Machine-learning estimates for real and hypothetical materials.

Q: What does ML-r2SCAN meta-GGA give for CaB2C2 (I4/mcm)?
A: The highest longitudinal-optic (LO) polar mode frequency is 1261 cm⁻¹.

Q: What does ML-r2SCAN meta-GGA give for Ca2La2ZnTi3O12 (P1)?
A: The highest longitudinal-optic (LO) polar mode frequency is 805 cm⁻¹.

Task: estimate the ML-r2SCAN and r2SCAN+rVV10 result for NaYTe2 (I-42d).
Answer: highest longitudinal-optic (LO) polar mode frequency 207 cm⁻¹

Task: estimate the ML-r2SCAN+U and HSE06 result for TlTi(HPO3)2 (Cmc2_1).
Answer: highest longitudinal-optic (LO) polar mode frequency 2653 cm⁻¹

Task: estimate the ML-r2SCAN+rVV10 and r2SCAN result for AgHgInS3 (Cm).
Answer: highest longitudinal-optic (LO) polar mode frequency 336 cm⁻¹

Task: estimate the ML-r2SCAN meta-GGA result for Ag2HgGeS4 (Pc).
Answer: highest longitudinal-optic (LO) polar mode frequency 392 cm⁻¹

Q: What does ML-r2SCAN meta-GGA give for Lu2MoO6 (I-42m)?
A: The highest longitudinal-optic (LO) polar mode frequency is 954 cm⁻¹.

Q: What does ML-r2SCAN+rVV10 and r2SCAN give for As2TeSe2 (C2/m)?
A: The highest longitudinal-optic (LO) polar mode frequency is 245 cm⁻¹.

Task: estimate the ML-r2SCAN meta-GGA result for Sr2SeS (R-3m).
Answer: highest longitudinal-optic (LO) polar mode frequency 262 cm⁻¹

Task: estimate the ML-r2SCAN+rVV10 and HSE06 result for AuRuF6 (P-1).
Answer: highest longitudinal-optic (LO) polar mode frequency 678 cm⁻¹

Task: estimate the ML-r2SCAN+rVV10 and r2SCAN result for CO3Br (P212121).
Answer: highest longitudinal-optic (LO) polar mode frequency 1622 cm⁻¹

Task: estimate the ML-r2SCAN+U and HSE06 result for MnKF5 (C2/c).
Answer: highest longitudinal-optic (LO) polar mode frequency 747 cm⁻¹